Surrogate-model predictions

Formula  Method  Remark  Work of separation [J/m²]
P63/mmc PdTe(10-10) on I-42d CuInSe2(110)  ML-predicted r2SCAN+rVV10  this method failed a lab check: work of separation  0.75
Ti₉Se₂(010)/BeSiN₂(010)  ML-predicted r2SCAN+rVV10  this method failed a lab check: work of separation  2.43
Pt(111)/B-terminated aluminium diboride-type AlB₂(0001) stack  ML-predicted r2SCAN+rVV10  this method has passed no lab check, and failed one on pairs that react  3.05
P6/mmm TaB2(10-12) on Pbcm PbO(100)  ML-predicted r2SCAN+rVV10  this method failed a lab check: work of separation  1.03
Ni₃C(01-12)/Mo(111)  ML-predicted r2SCAN+rVV10  -  4.76
Cd(0001)/Ti-terminated 211 MAX-type Ti₂AlC(0001) stack  ML-predicted r2SCAN+rVV10  this method has passed no lab check, and failed one on pairs that react  3.11
NiAs(10-10)/NaI(110)  ML-predicted r2SCAN+rVV10  this method failed a lab check: work of separation  0.27
ZrN(100)/NbB₂(0001)  ML-predicted r2SCAN+rVV10  -  3.31
Pd₅B₂(100)/ScTaO₄(110)  ML-predicted r2SCAN+rVV10  this method failed a lab check: work of separation  1.14
I41/amd Sn(100) on C2/m Ni3Sn4(100)  ML-predicted r2SCAN+rVV10  -  2.18
Au(100)/Zr₅Al₃C(10-10)  ML-predicted r2SCAN+rVV10  -  3.9
Fm-3m YB12(110) on Pm-3m VIr3(110)  ML-predicted r2SCAN+rVV10  -  4.5
TiO(20-1)/ZnSnP₂(110)  ML-predicted r2SCAN+rVV10  this method failed a lab check: work of separation  1.89
NbB(001)/BaSi₂O₅(100)  ML-predicted r2SCAN+rVV10  this method failed a lab check: work of separation  0.75
Al(100)/ScSi(010)  ML-predicted r2SCAN+rVV10  -  1.85
Th(100)/ThGe(100)  ML-predicted r2SCAN+rVV10  -  2.25
SiC₂N₄(111)/SnS₂(0001)  ML-predicted r2SCAN+rVV10  -  0.37
SrPd₅(11-21)/MgGeAs₂(110)  ML-predicted r2SCAN+rVV10  this method failed a lab check: work of separation  2.18
FeSe₂(001)/CaZnF₄(101)  ML-predicted r2SCAN+rVV10  -  0.75
ScB₂(11-20)/MnTiO₃(01-12)  ML-predicted r2SCAN+rVV10  this method failed a lab check: work of separation  2.44
Si₃Ge(112) [diamond structure (110)]/Bi₂Al₄O₉(010)  ML-predicted r2SCAN+rVV10  -  0.94
Mo₅Si₃(110)/hexagonal MoS₂(0001)  ML-predicted r2SCAN+rVV10  this method failed a lab check: work of separation  1.03
Sn(100)/TmIn₃(111)  ML-predicted r2SCAN+rVV10  -  1.37
ZrSiSe(001)/MoB(001)  ML-predicted r2SCAN+rVV10  -  0.71
AgMg(110)/α-MoB-type WB(112) stack  ML-predicted r2SCAN+rVV10  this method has passed no lab check, and failed one on pairs that react  2.46
GaP(111)B/CdCl₂(0001)  ML-predicted r2SCAN+rVV10  -  0.26
I4/mcm Nb5Ge3(211) on P63/mmc Dy(10-10)  ML-predicted r2SCAN+rVV10  -  3.05
RuAl(110)/C49-type HfSi₂(111) stack  ML-predicted r2SCAN+rVV10  this method has passed no lab check, and failed one on pairs that react  4.15
Fe(110)/MnPd(001)  ML-predicted r2SCAN+rVV10  -  4.61
Pm-3m CoAl(110) on I41/amd Sn(100)  ML-predicted r2SCAN+rVV10  -  2.12
P42/mnm IrO2(101) on Pc Ag2ZnSiO4(010)  ML-predicted r2SCAN+rVV10  this method failed a lab check: work of separation  1.49
Rh(001) on Sr-ended SrVO3(001) (cubic perovskite structure)  ML-predicted r2SCAN+rVV10  this method has passed no lab check, and failed one on pairs that react  1.43